Be₄Si₂PN₇ (P2₁, monoclinic), carriers: electrons | ML-HSE06 with spin-orbit coupling where it matters, over all directions | m_e*: 0.62 m₀
K₂LaPd₃F₁₇ (P2₁, monoclinic) | ML-r2SCAN | m_e*: 10.1 m₀
LiVO₃·H₂O (P1, triclinic) | ML-r²SCAN+rVV10 | m_e*: 7.2 m₀
BaLa₂CoS₅ (I4/mcm, tetragonal) | ML-r2SCAN | m_e*: 1.93 m₀
SiB3N4 (R-3m) | ML-r2SCAN | m_e*: 0.73 m₀
Ag₂CuPSe₄ (I4̄, tetragonal) | ML-r2SCAN | m_e*: 0.112 m₀
Ba₂InBi₂F (P4₂/mcm, tetragonal) | ML-r²SCAN+rVV10 | m_e*: 0.219 m₀
Zn3RuO5 (Pmma) | ML-r²SCAN+U | m_e*: 3.2 m₀
CaPaIn₃PtO₉ (P1, triclinic) | ML-r²SCAN+U | m_e*: 0.69 m₀
MgV3O6 (P1) | ML-r²SCAN+U | m_e*: 6.3 m₀
Cu2MgCr4S8 (R-3m) | ML-r2SCAN | m_e*: 1.09 m₀
Mn₂InSnSb₂F₁₂ (P6̄m2, hexagonal) | ML-r²SCAN+U | m_e*: 1.04 m₀
Li3InBr6 (C2/c) | ML-r²SCAN+rVV10 | m_e*: 0.91 m₀
ordered CdSe₀.₇₅S₀.₂₅ (R3m, rhombohedral) | ML-r2SCAN | m_e*: 0.117 m₀
GaPO4 (R-3) | ML-r²SCAN+rVV10 | m_e*: 0.56 m₀
MnFeF5 (P4/n) | ML-r²SCAN+U | m_e*: 16.3 m₀
C₁₁H₁₀N₂O₂S₂ (P1̄, triclinic) | ML-r²SCAN+rVV10 | m_e*: 5.4 m₀
SrHf(BO₃)₂ (P3̄1c, trigonal) | ML-r²SCAN+rVV10 | m_e*: 1.42 m₀
Ba(ClO3)2 (Fdd2) | ML-r2SCAN | m_e*: 3.7 m₀
Eu(AsH3)2Br2 (C2/m) | ML-r²SCAN+rVV10 | m_e*: 0.59 m₀
BeSiP2 (I-42d) | ML-r2SCAN | m_e*: 0.35 m₀
LiCa₇Si₃H₃ (Pnma, orthorhombic) | ML-r2SCAN | m_e*: 0.88 m₀
K2In2Se7 (C2/c) | ML-r2SCAN | m_e*: 0.54 m₀
K₂NbF₇ (I4₁md, tetragonal) | ML-r2SCAN | m_e*: 23.0 m₀
Sr₄GeO₆ (R3̄c, rhombohedral) | ML-r2SCAN | m_e*: 0.42 m₀
Sr₂BO₄ (P2₁/c, monoclinic) | ML-r²SCAN+U | m_e*: 3.2 m₀
GaGeCO6 (P-1) | ML-r2SCAN | m_e*: 4.2 m₀
Ca3AsP2 (P-62m) | ML-r2SCAN | m_e*: 0.29 m₀
Cs₂LaGdTe₂Se₆ (P1̄, triclinic) | ML-r²SCAN+rVV10 | m_e*: 0.50 m₀
Cs3Mo4O4(SbO4)3 (R-3) | ML-r²SCAN+U | m_e*: 12.0 m₀
Cu(HF)₂(AsF₆)₂ (P1̄, triclinic) | ML-r²SCAN+rVV10 | m_e*: 34 m₀
Mg5Se3S2 (P-1) | ML-r²SCAN+rVV10 | m_e*: 0.35 m₀